Estimates for ideal, clean interfaces

## Cmcm ZrSi₂ (021)/Fm3̄m HfC (100) stack
ML-predicted r²SCAN+rVV10 results
interfacial work of separation: 2.16 J/m²

## Fm3̄m LaS (100)/P6̄2m CaP (101̄0) stack
ML-predicted r²SCAN+rVV10 results
remark: this method failed a lab check: work of separation
interfacial work of separation: 1.08 J/m²

## Fm3̄m Co₂MnAl (100)/P6₃22 Ni₃N (0001) stack
ML-predicted r²SCAN+rVV10 results
interfacial work of separation: 4.62 J/m²

## P31c Ge₃N₄ (101̄0)/P4̄3n Ag₃PO₄ (110) stack
ML-predicted r²SCAN+rVV10 results
interfacial work of separation: 1.76 J/m²

## Fm3̄m HgPo (100)/I4/mmm Ba₂ZrO₄ (001) stack
ML-predicted r²SCAN+rVV10 results
remark: this method failed a lab check: work of separation
interfacial work of separation: 0.62 J/m²

## Im-3m Nb(100) on R3m GeTe(11-20)
ML-predicted r²SCAN+rVV10 results
remark: this method failed a lab check: work of separation
interfacial work of separation: 3.2 J/m²

## I4/mcm Zr₂Ni (211)/P6₃/mmc MoTe₂ (0001) stack
ML-predicted r²SCAN+rVV10 results
remark: this method failed a lab check: work of separation
interfacial work of separation: 1.38 J/m²

## P4/mmm FePt (100)/Pnnm CaCl₂ (100) stack
ML-predicted r²SCAN+rVV10 results
remark: this method failed a lab check: work of separation
interfacial work of separation: 0.71 J/m²

## P6/mmm YB₂ (101̄1)/Pbcn V₂C (111) stack
ML-predicted r²SCAN+rVV10 results
interfacial work of separation: 3.67 J/m²

## R3̄m PtTe (0001)/P4₂/mnm MnF₂ (110) stack
ML-predicted r²SCAN+rVV10 results
remark: this method failed a lab check: work of separation
interfacial work of separation: 0.31 J/m²

## Fm3̄m Pd (100)/F4̄3m GaAs (111)B stack
ML-predicted r²SCAN+rVV10 results
remark: this method failed a lab check: work of separation
interfacial work of separation: 2.79 J/m²

## Pm3̄m Sc₃InN (111)/I4/mmm MoSi₂ (101) stack
ML-predicted r²SCAN+rVV10 results
interfacial work of separation: 3.26 J/m²

## R3̄c NaNO₃ (101̄4)/I4/mcm Ba₃SiO₅ (112) stack
ML-predicted r²SCAN+rVV10 results
interfacial work of separation: 0.37 J/m²

## R3̄m SrZrN₂ (101̄4)/P4₃2₁2 Y₂Ge₂O₇ (001) stack
ML-predicted r²SCAN+rVV10 results
interfacial work of separation: 1.44 J/m²

## Pm3̄m NiAl (110)/P3̄m1 Ce₂N₂Se (011̄1) stack
ML-predicted r²SCAN+rVV10 results
remark: this method failed a lab check: work of separation
interfacial work of separation: 1.58 J/m²

## Fm-3m Ir(100) on Pnma BaCO3(001)
ML-predicted r²SCAN+rVV10 results
remark: this method failed a lab check: work of separation
interfacial work of separation: 0.46 J/m²

## CuPd (110)/PtSi (111) stack
ML-predicted r²SCAN+rVV10 results
remark: this method has passed no lab check, and failed one on pairs that react
interfacial work of separation: 3.18 J/m²

## Pnma Ir₂Si (001)/Cmc2₁ Bi₂SiO₅ (110) stack
ML-predicted r²SCAN+rVV10 results
remark: this method failed a lab check: work of separation
interfacial work of separation: 1.36 J/m²

## Fm-3m Au(100) on I4/mcm Zr2Si(001)
ML-predicted r²SCAN+rVV10 results
interfacial work of separation: 4.21 J/m²

## P6₃mc GaN (0001)A/P3̄m1 ZrS₂ (0001) stack
ML-predicted r²SCAN+rVV10 results
interfacial work of separation: 1.4 J/m²

## P6/mmm MgB₂ (101̄1)/P6/mmm NdGa₂ (0001) stack
ML-predicted r²SCAN+rVV10 results
interfacial work of separation: 2.37 J/m²

## Fd3̄m YPt₂ (111)/R3̄m B₆O (0001) stack
ML-predicted r²SCAN+rVV10 results
remark: this method failed a lab check: work of separation
interfacial work of separation: 4.56 J/m²

## Fm3̄m TaN (100)/R32 Ni₃S₂ (101̄1) stack
ML-predicted r²SCAN+rVV10 results
interfacial work of separation: 1.88 J/m²

## Zn (0001)/polar orthorhombic hafnia-type HfO₂ (100) stack
ML-predicted r²SCAN+rVV10 results
remark: this method failed a lab check: a work of adhesion's change between two substrates
interfacial work of separation: 0.56 J/m²